Surrogate-model predictions

| compound | system | functional | remark | charge-state transition level (+1/0) referenced to the VBM [eV] |
|---|---|---|---|---|
| monoclinic hafnium oxide | Ba–Mn defect pair (Ba_Hf–Mn_Hf) | ML-predicted HSE06 | shallow levels aren't counted | 0.85 |